Machine-learning estimates, not calculations

{"compound": "P63/mmc Hf(10-11) on Fm-3m DyH2(111)", "method": "surrogate r²SCAN+rVV10", "ideal work of separation [J m-2]": 2.15}
{"compound": "R-3m PtCoO2(0001) on Fm-3m BaO(100)", "method": "surrogate r²SCAN+rVV10", "remark": "this method failed a lab check: work of separation", "ideal work of separation [J m-2]": 1.76}
{"compound": "SiO2(001) (P41212) covered by TiSi2(111) (Fddd)", "method": "surrogate r²SCAN+rVV10", "remark": "this method failed a lab check: work of separation", "ideal work of separation [J m-2]": 1.88}
{"compound": "Gd2BiO2(001) covered by Mo3Si(100)", "method": "surrogate r²SCAN+rVV10", "ideal work of separation [J m-2]": 2.95}
{"compound": "Fm-3m ErAs(100) on I-4 Zr3Te(110)", "method": "surrogate r²SCAN+rVV10", "ideal work of separation [J m-2]": 2.32}
{"compound": "TmMg(100) covered by K(100)", "method": "surrogate r²SCAN+rVV10", "ideal work of separation [J m-2]": 0.73}
{"compound": "SrF2(110) covered by Dy2O2Te(103)", "method": "surrogate r²SCAN+rVV10", "ideal work of separation [J m-2]": 0.77}
{"compound": "Ta(110) on ZrSi2(001) (C49 structure)", "method": "surrogate r²SCAN+rVV10", "remark": "this method has passed no lab check, and failed one on pairs that react", "ideal work of separation [J m-2]": 3.74}
{"compound": "AuZn(111) covered by Ni(111)", "method": "surrogate r²SCAN+rVV10", "ideal work of separation [J m-2]": 3.06}
{"compound": "LaMg3(111) covered by Co2MnSn(111)", "method": "surrogate r²SCAN+rVV10", "ideal work of separation [J m-2]": 3.25}
{"compound": "I4/mcm CoSn2(110) on R-3m RbErS2(10-14)", "method": "surrogate r²SCAN+rVV10", "remark": "this method failed a lab check: work of separation", "ideal work of separation [J m-2]": 0.66}
{"compound": "Fm-3m VN(100) on Fm-3m Ir(100)", "method": "surrogate r²SCAN+rVV10", "ideal work of separation [J m-2]": 3.3}
{"compound": "Cmcm TaB(010) on I4/mmm WSi2(101)", "method": "surrogate r²SCAN+rVV10", "ideal work of separation [J m-2]": 4.57}
{"compound": "Rh(111) on MoO2(−101) (tugarinovite structure)", "method": "surrogate r²SCAN+rVV10", "remark": "this method has passed no lab check, and failed one on pairs that react", "ideal work of separation [J m-2]": 1.87}
{"compound": "HfN(100) covered by LaPd3(110)", "method": "surrogate r²SCAN+rVV10", "ideal work of separation [J m-2]": 2.59}
{"compound": "HfSe3(101) covered by Al(100)", "method": "surrogate r²SCAN+rVV10", "remark": "this method failed a lab check: work of separation", "ideal work of separation [J m-2]": 1.03}
{"compound": "InGaN2(010) [wurtzite (10-10)] covered by NbAs(103)", "method": "surrogate r²SCAN+rVV10", "remark": "this method failed a lab check: work of separation", "ideal work of separation [J m-2]": 1.87}
{"compound": "SrRuO3(100) covered by Nb2AlC(0001)", "method": "surrogate r²SCAN+rVV10", "ideal work of separation [J m-2]": 3.66}
{"compound": "P63/mmc AuSn(0001) on P63/mmc WB2(0001)", "method": "surrogate r²SCAN+rVV10", "ideal work of separation [J m-2]": 3.03}
{"compound": "Pm-3m ThTe(110) on P-3m1 Pr2O2Se(01-11)", "method": "surrogate r²SCAN+rVV10", "remark": "this method failed a lab check: work of separation", "ideal work of separation [J m-2]": 1.2}
{"compound": "KMgF3(100) covered by ScPt(111)", "method": "surrogate r²SCAN+rVV10", "remark": "this method failed a lab check: work of separation", "ideal work of separation [J m-2]": 1.1}
{"compound": "La(001) on B-ended TaB2(0001) (aluminium diboride structure)", "method": "surrogate r²SCAN+rVV10", "remark": "this method has passed no lab check, and failed one on pairs that react", "ideal work of separation [J m-2]": 3.65}
{"compound": "tetragonal HfO2(101) covered by RuAl(111)", "method": "surrogate r²SCAN+rVV10", "remark": "this method failed a lab check: work of separation", "ideal work of separation [J m-2]": 1.93}
{"compound": "HgF2(111) covered by TaB(010)", "method": "surrogate r²SCAN+rVV10", "remark": "this method failed a lab check: work of separation", "ideal work of separation [J m-2]": 4.13}
{"compound": "InGaAs2(100) [zincblende (110)] covered by Mo5Si3(110)", "method": "surrogate r²SCAN+rVV10", "remark": "this method failed a lab check: work of separation", "ideal work of separation [J m-2]": 2.4}
{"compound": "Cu2SnTe3(101) covered by NbP(103)", "method": "surrogate r²SCAN+rVV10", "ideal work of separation [J m-2]": 1.15}
{"compound": "Ni3P(110) covered by Pt6Si5(001)", "method": "surrogate r²SCAN+rVV10", "ideal work of separation [J m-2]": 2.82}
{"compound": "PbS(100) covered by V(111)", "method": "surrogate r²SCAN+rVV10", "remark": "this method failed a lab check: work of separation", "ideal work of separation [J m-2]": 2.9}
{"compound": "ZnGa2O4(110) covered by Fe3Al(110)", "method": "surrogate r²SCAN+rVV10", "remark": "this method failed a lab check: work of separation", "ideal work of separation [J m-2]": 2.5}
{"compound": "Ta2C(0001) covered by TiGa3(001)", "method": "surrogate r²SCAN+rVV10", "ideal work of separation [J m-2]": 4.6}
{"compound": "Pd(100) covered by Ti2C(100)", "method": "surrogate r²SCAN+rVV10", "ideal work of separation [J m-2]": 4.21}
{"compound": "Fe3C(010) covered by HfW2(111)", "method": "surrogate r²SCAN+rVV10", "ideal work of separation [J m-2]": 5.55}